A fitted model's guesses for real and hypothetical materials.

| compound | symmetry | method | remark | maximum zone-center phonon frequency (no LO-TO splitting) [cm^-1] |
|---|---|---|---|---|
| Y₂W₂O₇(TeO₃)₂ | #2 | ML-r2SCAN | without LO-TO splitting | 939 |